LaGaO3 (Pnma), at 300 K by ML-r2SCAN => κ_lat without phonon-isotope scattering 4.9 W m-1 K-1
In0.5Al0.5As/In0.4375Al0.5625As on InP(001) by ML-HSE06 + SOC (remark: this method failed a lab check) => CBO (In₀.₄₃₇₅Al₀.₅₆₂₅As relative to In₀.₅Al₀.₅As) 0.08 eV